Task: estimate the ML-DFT-r2SCAN result for Ba4SrHf5O15 (R-3m).
Answer: elastic constant (C13) 97 GPa

Q: What does ML-r2SCAN+U give for NbVO5 (P4/nmm)?
A: The estimated band gap with spin-orbit coupling is 2.17 eV.